Crystal & Space group & Functional & Result \\
\hline
Y₅Co₅Al & No. 63 & ML-r2SCAN, quasi-harmonic to first order & r²SCAN orientation-averaged coefficient of linear thermal expansion at 300 K 11.5 10⁻⁶/K \\
HgRu₂Se₆ & No. 162 & ML-DFT-r2SCAN & average linear thermal expansivity at T = 300 K 10.5 10⁻⁶/K \\
BiYO3 & Pnma & ML-DFT-r2SCAN & average linear thermal expansivity at T = 300 K 6.0 10⁻⁶/K \\
MgGa₂Ag & No. 225 & ML-r2SCAN, quasi-harmonic to first order & r²SCAN orientation-averaged coefficient of linear thermal expansion at 300 K 24.8 10⁻⁶/K \\